Machine-learning estimates, not calculations

hexagonal ZnO(0001)A/trigonal HfSe2(0001) junction; ML-r²SCAN+rVV10; work of separation W_sep 0.9 J m⁻²
C49 ZrSi2(001)/tetragonal NbP(001) junction; ML-r²SCAN+rVV10; work of separation W_sep 3.7 J m⁻²
cubic YZn(100)/tetragonal Co2B(211) junction; ML-r²SCAN+rVV10; work of separation W_sep 4 J m⁻²
fcc Cu(110)/tetragonal PtS(101) junction; ML-r²SCAN+rVV10 (remark: this method failed a lab check: work of separation); work of separation W_sep 2.1 J m⁻²
C2/m Nb2Se(001) on C2/m NbAs2(20-1); ML-r²SCAN+rVV10; work of separation W_sep 1.9 J m⁻²
B2 TbMg(111)/orthorhombic ScSi(010) junction; ML-r²SCAN+rVV10; work of separation W_sep 1.8 J m⁻²
Fm-3m CoSi2(110) on Pm-3m NdB6(111); ML-r²SCAN+rVV10; work of separation W_sep 2.1 J m⁻²
bcc W(110)/rhombohedral CaCO3(0001) junction; ML-r²SCAN+rVV10 (remark: this method failed a lab check: work of separation); work of separation W_sep 1 J m⁻²
orthorhombic Mo2C(101)/trigonal InSiTe3(0001) junction; ML-r²SCAN+rVV10 (remark: this method failed a lab check: work of separation); work of separation W_sep 1.9 J m⁻²
Pm-3m VTc(100) on Pmn21 AgCd2GaS4(100); ML-r²SCAN+rVV10 (remark: this method failed a lab check: work of separation); work of separation W_sep 2.9 J m⁻²
Ir(111)–SiC(11−20) (4H structure) interface; ML-r²SCAN+rVV10 (remark: this method failed its lab check); work of separation W_sep 4.1 J m⁻²
Fm-3m Ag(110) on Immm LiC(112); ML-r²SCAN+rVV10 (remark: this method failed a lab check: work of separation); work of separation W_sep 0.9 J m⁻²
cubic YPt3(100)/spinel ZnRh2O4(100) junction; ML-r²SCAN+rVV10 (remark: this method failed a lab check: work of separation); work of separation W_sep 3.8 J m⁻²
P63/mmc V2AlC(0001) on P41212 SiO2(101); ML-r²SCAN+rVV10 (remark: this method failed a lab check: work of separation); work of separation W_sep 3.2 J m⁻²
tetragonal Ca2ZnN2(110)/monoclinic MgV2O6(001) junction; ML-r²SCAN+rVV10; work of separation W_sep 1.4 J m⁻²
hexagonal TaSi2(0001)/cubic SrF2(111) junction; ML-r²SCAN+rVV10 (remark: this method failed a lab check: work of separation); work of separation W_sep 0.8 J m⁻²
orthorhombic CaAg(001)/orthorhombic RuB2(110) junction; ML-r²SCAN+rVV10; work of separation W_sep 2.5 J m⁻²
Fd-3m Bi2Ru2O7(100) on P63mc AlN(11-20); ML-r²SCAN+rVV10 (remark: this method failed a lab check: work of separation); work of separation W_sep 2.2 J m⁻²
hexagonal HfB2(11-20)/CsCl-type TmTl(110) junction; ML-r²SCAN+rVV10; work of separation W_sep 2.9 J m⁻²
fcc Au(100)/tetragonal WSi2(001) junction; ML-r²SCAN+rVV10; work of separation W_sep 2.8 J m⁻²
C2/m Pt3Si(11-1) on P63/mmc Sc2O2S(0001); ML-r²SCAN+rVV10 (remark: this method failed a lab check: work of separation); work of separation W_sep 1 J m⁻²
P63/mmc Ti(10-11) on F-43m ThNiSn(110); ML-r²SCAN+rVV10 (remark: this method failed a lab check: work of separation); work of separation W_sep 2.9 J m⁻²
Pnma PtGe(101) on Fm-3m LaH2(110); ML-r²SCAN+rVV10; work of separation W_sep 1.8 J m⁻²
P4/mbm Hf3Ge2(100) on P4/nmm ZrSiSe(001); ML-r²SCAN+rVV10; work of separation W_sep 1.8 J m⁻²
cubic BeSe(100)/rock-salt TbN(100) junction; ML-r²SCAN+rVV10; work of separation W_sep 1.9 J m⁻²
orthorhombic Ni2Ge(100)/CsCl-type HoHg(110) junction; ML-r²SCAN+rVV10; work of separation W_sep 2.8 J m⁻²
K(110) on YB2(10−11) (aluminium diboride structure); ML-r²SCAN+rVV10 (remark: this method has passed no lab check, and failed one on pairs that react); work of separation W_sep 0.8 J m⁻²
tetragonal CaMoO4(001)/rhombohedral NaHF2(01-12) junction; ML-r²SCAN+rVV10; work of separation W_sep 0.5 J m⁻²
cubic YZn(110)/cubic PbSe(110) junction; ML-r²SCAN+rVV10 (remark: this method failed a lab check: work of separation); work of separation W_sep 1.6 J m⁻²
monoclinic ZrSe3(001)/tetragonal Ba4Sb2O(101) junction; ML-r²SCAN+rVV10; work of separation W_sep 0.7 J m⁻²
L21 Co2MnAl(100)/fcc Cu(111) junction; ML-r²SCAN+rVV10; work of separation W_sep 3.4 J m⁻²
bcc Mo(110)/cubic Mo3Ge(110) junction; ML-r²SCAN+rVV10; work of separation W_sep 4.9 J m⁻²